Machine-learning estimates, not calculations

[ML-HSE06] bixbyite In2O3, F_O-Lu_In pair: energy lowering upon pairing, F_O(+1) + Lu_In(0) → F_O–Lu_In(+1) = 0.06 eV
[surrogate HSE06] zinc-blende ZnSe, Li on the Zn sublattice paired with the O-on-Se substitution at nearest-neighbour distance: equilibrium binding energy at the conduction band's bottom = 0.49 eV
[surrogate HSE06] litharge-type SnO, Mg_Sn substitution beside an Al atom occupying a Sn site: binding energy for Al_Sn(-1) + Mg_Sn(0) → Al_Sn–Mg_Sn(-1) = 0.29 eV
[surrogate HSE06] β-Si3N4, Li on Si's site next to Zn on Si's site: pair binding energy at total charge -2 = 0.33 eV
[ML-predicted HSE06] zircon, ZrSiO4, one Ag atom in place of a host Zr atom and the Na_Zr substitutional defect on neighbouring sites: fixed-charge binding energy (q = -3) = 0.2 eV
[estimated HSE06] β-Ga2O3, nearest-neighbor pair of an extra, interstitial F atom and Mg in place of one Ga atom: fixed-charge binding energy (q = -2) = -0.02 eV
[estimated HSE06] cubic BN, In substituting for B directly beside substitutional Zn on the B site: stabilization energy of the pair in In_B(0) + Zn_B(0) → In_B–Zn_B(0) = 0.26 eV
[estimated HSE06] monoclinic ZrO2, Be replacing a Zr atom paired with Ta substituting for Zr: pair binding energy at total charge -1 = 0.6 eV
[ML-HSE06] bulk 2H-WS2, Al_W-N_S pair: binding energy (positive if they attract) (Al_W(-1) + N_S(-1) → Al_W–N_S(-2)) = -0.24 eV
[estimated HSE06] zinc-blende ZnS in F-43m, nearest-neighbour configuration of the Na interstitial and an interstitial C atom: binding energy in the neutral charge state = 1.83 eV
[estimated HSE06] α-quartz SiO2, nearest-neighbor pair of C at an O site and substitutional Ba on the Si sublattice: binding energy for Ba_Si(0) + C_O(+2) → Ba_Si–C_O(+2) = 7.25 eV
[estimated HSE] 4H-SiC in P63mc, vanadium (V, which isn't a vacancy) on Si's site next to interstitial Be: binding energy (positive if they attract) (vanadium_Si(0) + Be_i(+2) → vanadium_Si–Be_i(+2)) = 0.85 eV
[ML-predicted HSE06] fluorite CaF2, O on F's site next to Ti on Ca's site: stabilization energy of the pair in O_F(-1) + Ti_Ca(+1) → O_F–Ti_Ca(0) = 1.32 eV
[estimated HSE06] wurtzite AlN, Ca_Al-Te_N complex: binding energy (positive if they attract) (Ca_Al(0) + Te_N(+1) → Ca_Al–Te_N(+1)) = 1.31 eV
[estimated HSE06] ferroelectric orthorhombic HfO2, strontium in place of one hafnium atom beside niobium substituting for hafnium: reaction energy gain for Nb_Hf(-3) + Sr_Hf(-2) → Nb_Hf–Sr_Hf(-5) = -0.58 eV
[estimated HSE06] Hf0.5Zr0.5O2 in hafnia's polar orthorhombic form, with Hf and Zr in alternate (001) planes, nearest-neighbor pair of a Sb_Zr substitution and a sulfur atom occupying an oxygen site: neutral complex dissociation energy = 0.51 eV